Estimated by a model fitted to DFT

Compound & Theory & Remark & Work of separation W$_{sep}$ [J/m^2] \\
\hline
bcc V(110)/monoclinic MgV$_2$O$_6$(001) & estimated r2SCAN+rVV10 & this method failed a lab check: work of separation & 3.3 \\
orthorhombic NiSi(011)/tetragonal Co$_2$B(101) & estimated r2SCAN+rVV10 & - & 4.73 \\
bcc Na(100)/orthorhombic TcP$_3$(100) & estimated r2SCAN+rVV10 & this method failed a lab check: work of separation & 1.12 \\
bcc Na(100)/Td-WTe$_2$(001) & estimated r2SCAN+rVV10 & - & 0.72 \\
bcc K(110)/hexagonal V$_2$AlC(10$\bar{1}$0) & estimated r2SCAN+rVV10 & - & 0.82 \\
rock-salt HoAs(100)/cubic ErSb(100) & estimated r2SCAN+rVV10 & - & 0.88 \\
Pa-3 PdAs2(100) on P21/c As2Se3(010) & estimated r2SCAN+rVV10 & this method failed a lab check: work of separation & 0.39 \\
fcc Co(100)/cubic Cs$_2$TeBr$_6$(111) & estimated r2SCAN+rVV10 & this method failed a lab check: work of separation & 0.9 \\
P63/mmc Hf(10-10) on Pbcm TlF(001) & estimated r2SCAN+rVV10 & this method failed a lab check: work of separation & 2.3 \\
Bi(0001) on top of rock salt-type VN(110) & estimated r2SCAN+rVV10 & this method has passed no lab check, and failed one on pairs that react & 1.27 \\
tetragonal TaTe$_4$(100)/cubic KZnF$_3$(110) & estimated r2SCAN+rVV10 & this method failed a lab check: work of separation & 0.27 \\
cubic YSe(100)/cubic BaNbO$_3$(100) & estimated r2SCAN+rVV10 & - & 1.86 \\
Tl(0001) on top of rock salt-type TaC(110) & estimated r2SCAN+rVV10 & this method has passed no lab check, and failed one on pairs that react & 1.93 \\
orthorhombic Cu$_3$Ge(001)/tetragonal Ta$_2$Si(112) & estimated r2SCAN+rVV10 & - & 3.96 \\
cubic GaSb(111)B/cubic Rb$_2$O(111) & estimated r2SCAN+rVV10 & - & 1.03 \\
cubic CoSi(100)/D03 LaMg$_3$(111) & estimated r2SCAN+rVV10 & - & 2.74 \\
tetragonal CoSn$_2$(101)/tetragonal BaTiO$_3$(100) & estimated r2SCAN+rVV10 & this method failed a lab check: work of separation & 0.78 \\
tetragonal CrO$_2$(110)/rhombohedral LaCuO$_2$(01$\bar{1}$2) & estimated r2SCAN+rVV10 & this method failed a lab check: work of separation & 1.68 \\
cubic TbHg(110)/orthorhombic IrGe(001) & estimated r2SCAN+rVV10 & - & 2.84 \\
rock-salt InTe(110)/stannite Cu$_2$CdGeTe$_4$(110) & estimated r2SCAN+rVV10 & this method failed a lab check: work of separation & 0.65 \\
Al(111) on top of W-terminated tungsten carbide-type WC(0001) & estimated r2SCAN+rVV10 & this method has passed no lab check, and failed one on pairs that react & 4.39 \\
Pm-3m CoAl(110) on P63/mmc Ti3SiC2(0001) & estimated r2SCAN+rVV10 & - & 4.67 \\
δ-NbN(100)/cubic GaAs(110) & estimated r2SCAN+rVV10 & this method failed a lab check: work of separation & 1.06 \\
hexagonal Ru$_7$B$_3$(0001)/orthorhombic Nb$_3$B$_4$(001) & estimated r2SCAN+rVV10 & - & 5.33 \\